Estimates from a network trained on simulations for real and hypothetical materials (not calculations).

the LiNiPO4 (001) surface (space group No. 13) was studied in ML-r2SCAN+U, where its surface energy equals 0.76 J/m².

Co17Si2Ca4 (space group P21/m) was studied in ML-r2SCAN meta-GGA, where its predicted band gap equals 0.00 eV.

the GaAs0.5625P0.4375/InAs interface, coherently strained to (001)-oriented AlAs0.75Sb0.25 was studied in ML-HSE06 + SOC (remark: this method failed a lab check), where its hole barrier from the first layer into the second equals -0.22 eV.

Within ML-r2SCAN with HSE06 band edges, LaC2 on GaN(000-1) (remark: this method failed a lab check) is found to have an electron barrier of 0.79 eV.

Y2In on Cd2SeTe(001) was studied in ML-r2SCAN with HSE06 band edges (remark: this method failed a lab check), where its electron barrier equals -0.31 eV.

Within ML-r2SCAN meta-GGA, the amorphous Al2O3–crystalline Zr3HfC4 interface (remark: a learned potential made the glass; this method failed a lab check) is found to have an effective work function of 4.50 eV.

Within ML-r2SCAN meta-GGA, Th3Ni (space group No. 63) is found to have a predicted band gap of 0.00 eV.

CsAgHfTeS2 (space group No. 11) was studied in ML-r2SCAN+rVV10, where its formation energy equals -1.27 eV per atom.